Surrogate-model predictions

At the ML-predicted r2SCAN+rVV10 level, a film of face-centered cubic Ac(111) on rhombohedral ZnTiO3(0001) (remark: this method failed a lab check: work of separation) shows a work of separation of 1.98 J/m².
At the ML-predicted r2SCAN+rVV10 level, a film of hexagonal VB2(10-11) on rutile-type RuO2(100) shows a work of separation of 2.66 J/m².
At the ML-predicted r2SCAN+rVV10 level, a film of cubic Ir(110) on α-Ta(100) shows a work of separation of 6.5 J/m².
According to ML-predicted r2SCAN+rVV10, a film of orthorhombic V2C(010) on orthorhombic CaTi2O4(001) has a work of separation of 3.48 J/m².
According to ML-predicted r2SCAN+rVV10, a film of hexagonal MoP(10-11) on face-centered cubic Au(110) has a work of separation of 2.83 J/m².
At the ML-predicted r2SCAN+rVV10 level, a film of TiAl3-type NbGa3(001) on orthorhombic BaSiN2(010) (remark: this method failed a lab check: work of separation) shows a work of separation of 0.57 J/m².
At the ML-predicted r2SCAN+rVV10 level, a film of hexagonal VB2(10-11) on cubic SrS(100) (remark: this method failed a lab check: work of separation) shows a work of separation of 0.62 J/m².
At the ML-predicted r2SCAN+rVV10 level, Pm-3m Cu3Au(100) on Pnma CaTiO3(010) (remark: this method failed a lab check: work of separation) shows a work of separation of 1.71 J/m².
According to ML-predicted r2SCAN+rVV10, a film of SiO2(001) [P4_12_12] on orthorhombic Ca2Sn(100) has a work of separation of 2.58 J/m².
According to ML-predicted r2SCAN+rVV10, a film of rhombohedral NaRhO2(0001) on hexagonal Na3Sb(0001) has a work of separation of 1.35 J/m².
At the ML-predicted r2SCAN+rVV10 level, a film of hexagonal Mg(10-10) on anosovite-type Ta3N5(001) (remark: this method failed a lab check: work of separation) shows a work of separation of 1.96 J/m².
At the ML-predicted r2SCAN+rVV10 level, Fm-3m Ir(100) on I4/mcm SrS2(100) (remark: this method failed a lab check: work of separation) shows a work of separation of 2.34 J/m².
According to ML-predicted r2SCAN+rVV10, a film of cubic Mo3Ge(111) on β-Co(100) has a work of separation of 4.1 J/m².
At the ML-predicted r2SCAN+rVV10 level, a film of cubic Ba3SnO(110) on hexagonal Zn(10-10) shows a work of separation of 1.03 J/m².
At the ML-predicted r2SCAN+rVV10 level, P-6m2 NbN(10-10) on Fd-3m Ge(111) (remark: this method failed a lab check: work of separation) shows a work of separation of 1.44 J/m².
At the ML-predicted r2SCAN+rVV10 level, a film of cubic ScPt3(100) on cubic Ca(100) shows a work of separation of 3.43 J/m².
At the ML-predicted r2SCAN+rVV10 level, a film of rhombohedral Bi(01-12) on monoclinic Ga2Se3(010) (remark: this method failed a lab check: work of separation) shows a work of separation of 0.47 J/m².
At the ML-predicted r2SCAN+rVV10 level, a film of tetragonal FePt(101) on rhombohedral LiPb(11-20) shows a work of separation of 2.08 J/m².
At the ML-predicted r2SCAN+rVV10 level, a film of tetragonal Y2BiO2(101) on tetragonal Ti5Se4(100) shows a work of separation of 0.51 J/m².
At the ML-predicted r2SCAN+rVV10 level, P4/mbm Nb3Si2(111) on Pna21 BeSiN2(100) (remark: this method failed a lab check: work of separation) shows a work of separation of 3.08 J/m².
At the ML-predicted r2SCAN+rVV10 level, a film of cubic MgPd(110) on cubic TiN(100) shows a work of separation of 1.59 J/m².
According to ML-predicted r2SCAN+rVV10, Cmmm Nb5B6(010) on Cmcm BaPdS2(110) (remark: this method failed a lab check: work of separation) has a work of separation of 2.44 J/m².
According to ML-predicted r2SCAN+rVV10, a film of cubic SrMg(110) on tetragonal Mo2N(001) has a work of separation of 2.09 J/m².
At the ML-predicted r2SCAN+rVV10 level, Pm-3m HoHg(100) on F-43m ScNiSb(110) (remark: this method failed a lab check: work of separation) shows a work of separation of 2.44 J/m².